# Approximate values from a learned model for possibly hypothetical materials (not first-principles results)

Within ML-HSE06, a (11-2)-oriented CdSb2O4 surface (space group C2/m, monoclinic) (from the bulk band edges) is found to have an E_vac − E_VBM of 6.3 eV.
Within ML-r2SCAN+rVV10 with HSE06 band edges, the P4/mmm CoPt (001)/Pnma TaVO5 (100) interface (remark: this method failed a lab check) is found to have an electron barrier height of 0.1 eV.
the Fm-3m GdSb (100)/P-3m1 MgBe2N2 (10-11) interface was studied in ML-r2SCAN+rVV10 with HSE06 band edges (remark: this method failed a lab check; 4f levels left out), where its electron barrier height equals 3.7 eV.
Within ML-r2SCAN and r2SCAN+rVV10, HfBa6S8 (space group Fm-3m, cubic) is found to have a high-frequency dielectric constant of 4.4.
Within ML-r2SCAN+rVV10, KMg4Sb2P (space group P4/mmm) is found to have a hole effective mass of 0.7 m_e.
the Nb impurity in HCP Co at T = 650 K was studied in ML-r²SCAN, where its free energy of grain boundary segregation equals -0.5 eV.
amorphous Si53La33Sr9Y5 oxynitride with 15% N was studied in ML-HSE06 (remark: a learned potential made the glass), where its predicted band gap E_g including band-tail states equals 4.7 eV.
a (100)-oriented Ba4LiB3N6 surface (space group P21/c, monoclinic) was studied in ML-r²SCAN, where its E_vac − E_VBM equals 2.3 eV.
MoMgCd2O6 (space group P-42m, tetragonal) was studied in ML-r²SCAN (remark: without LO-TO splitting), where its maximum zone-center phonon frequency (no LO-TO splitting) equals 809 cm^-1.
the BaSn0.75Hf0.25O3/BaSnO3 heterojunction, pseudomorphic on SrTiO3(001) was studied in an ML model of a dielectric-dependent hybrid with spin–orbit coupling (remark: this method failed a lab check), where its CBO (BaSnO3 − BaHf0.25Sn0.75O3) equals -1.5 eV.
AgRh4Ir3 (space group R-3m, rhombohedral) was studied in ML-r²SCAN, where its ΔE_f equals 0.1 eV/atom.
Within ML-r2SCAN+U, V6Y4Sr3O24 (space group P-1, triclinic) is found to have a predicted E_g of 3.6 eV.
Within an ML model of a dielectric-dependent hybrid with spin–orbit coupling, the β-In0.25Al0.75GaO3/β-In0.5Al0.5GaO3 heterojunction, pseudomorphic on β-Ga2O3(010) (remark: this method failed a lab check) is found to have a VBO (β-Al0.75In0.25GaO3 − β-Al0.5In0.5GaO3) of -0.2 eV.
Al migration by the vacancy mechanism in MgVAlB6 (space group P63/mmc) (path: the easiest) was studied in ML-r2SCAN on a learned potential's paths, where its barrier height for migration equals 1.4 eV.
Within an ML model of the study of a defect (r2SCAN, against HSE06's band edges, with one trapped carrier's self-interaction removed), aluminum replacing germanium in Ba5Ge2N6 (space group C2/c, monoclinic) (remark: further charges may be stable) is found to have an E_form (mid-gap Fermi level, growth conditions favoring the defect) of 0.7 eV.
Within ML-r²SCAN, Hg in Al at 550 K is found to have a free energy of grain boundary segregation of -0.4 eV.
LuLaTeO6 (space group P212121, orthorhombic) was studied in ML-r²SCAN (remark: without LO-TO splitting), where its maximum zone-center phonon frequency (no LO-TO splitting) equals 738 cm^-1.
Within ML-r2SCAN+rVV10, amorphous Mg-doped Al2O3 (11 cation % Mg) (remark: a learned potential made the glass) is found to have a ΔE_form of -3.2 eV/atom.
Within ML-r2SCAN+rVV10, R3m ZrCl2 (0001)/Pnma BaCO3 (001), fit 2 (remark: this method failed a lab check) is found to have an interfacial work of separation of 0.3 J m⁻².
Within ML-r2SCAN+rVV10, CsK2LaSb2O6 (space group P-3m1) is found to have a rigidity modulus of 22 GPa.
Cu2HfS3 (space group P31c) was studied in ML-r2SCAN+rVV10, where its predicted E_g equals 0.8 eV.
the SrHfO3/KNbO3 heterojunction, pseudomorphic on BaSnO3(001) was studied in an ML model of a dielectric-dependent hybrid with spin–orbit coupling (remark: this method failed a lab check), where its VBO (SrHfO3 − KNbO3) equals -0.7 eV.
Within ML-r²SCAN, Li2Na3SbO5 (space group C2/m, monoclinic) is found to have a ΔE_f of -1.8 eV/atom.
Within ML-r2SCAN+rVV10 with HSE06 band edges, CuZn (110) deposited on shcherbinaite-structured V2O5 (001) is found to have an electron barrier height of 0.5 eV.
BiCa3P (space group P21/c, monoclinic) was studied in ML-HSE06, where its predicted E_g equals 1.2 eV.
Within ML-r²SCAN, Mg3Cd2Zn (space group Fd-3m) is found to have a plasma energy of 4.7 eV.
a (110)-oriented MnPbSi2O6 surface (space group C2/c, monoclinic) was studied in ML-r2SCAN+U, where its surface formation energy equals 0.7 J m⁻².
Within ML-r²SCAN, Zr19Si2S36 (space group P-3m1) is found to have a predicted E_g of 0.0 eV.
Within ML-HSE06, Mn3N6O11 (space group P-4) is found to have a high-frequency dielectric constant of 2.7.
amorphous Si42In7Se51 was studied in ML-r2SCAN+rVV10 (remark: a learned potential made the glass), where its mass density equals 3.6 g cm⁻³.
Within ML-HSE06 with spin–orbit coupling, the Ga0.6875Al0.3125As/Al0.5Ga0.5As0.0625P0.9375 heterojunction, pseudomorphic on Al0.4375Ga0.5625P(110) (remark: this method failed a lab check) is found to have a VBO (Al0.3125Ga0.6875As − Al0.5Ga0.5As0.0625P0.9375) of 0.8 eV.
Ba2AlSn4Sb3 (space group Cmcm) was studied in ML-r2SCAN+rVV10, where its plasma energy equals 4.1 eV.